Estimates, from a fitted model

For each compound: ML-estimated formation energy [eV/at.]; ML-estimated total thermal conductivity [W/(cm K)]; ML-estimated modulus of elasticity [GPa]; ML-estimated Vickers hardness H_V [HV]; ML-estimated bulk modulus [GPa]
intermetallic Y5Hg24 = -0.33 0.195 56 115 64
As2KO7Sc = -2.23 0.0271 84 455 56
Fe1.2Cu1.8SnTe4 = -0.17 0.0231 52 213 47.9
FeO4Se = -1.18 0.0357 82 435 55
lithium indium telluride (Li2In8Te13) = -0.52 0.0121 32.0 154 24.3
BaCa3Sb2O = -1.79 0.0128 72 318 46.2
rubidium silver telluride (RbAgTe) = -0.70 0.0103 35.3 69 24.5
O6P2Sn = -2.18 0.0264 62 438 36.3
mercury oxide (Hg2O3) = -0.16 0.0223 41.3 192 59
europium strontium telluride (Eu0.0067Sr0.6633Te2) = -0.95 0.0301 44.9 133 29.5
Fe3Ga3Nd9O27Tm4 = -3.23 0.0179 165 866 160
gadolinium ruthenium oxide (Gd2Ru4O11) = -1.96 0.0484 175 984 177
holmium bromide (HoBr2) = -1.92 0.0141 30.6 129 21.4
scandium bismuth telluride (Sc4Bi2Te9) = -0.94 0.0111 60 168 39.8
SmO2 = -3.27 0.0498 174 720 167
gallium molybdenum silicide (GaMoSi) = -0.35 0.149 292 797 168